Surrogate-model predictions

Within ML-estimated HSE06, Sc on Hf's site next to Si on O's site in HfO2 (Pca21) is found to have a binding energy (energy cost of separating the pair) for Fermi level at the host's own trapped hole's level of 1.16 eV.
Within ML-estimated HSE06, a chromium–titanium defect pair (Cr<sub>i</sub>–Ti<sub>Si</sub>) in 4H-SiC (remark: shallow levels aren't counted) is found to have a (+1/0) donor level above the valence band of 2.04 eV.